Estimates for ideal, clean interfaces

estimated r²SCAN+rVV10 run on hexagonal Hf5Al3N(10-10)/orthorhombic Ge2ON2(100) interface (remark: this method failed a lab check: work of separation) finished: work of separation = 3.45 J/m²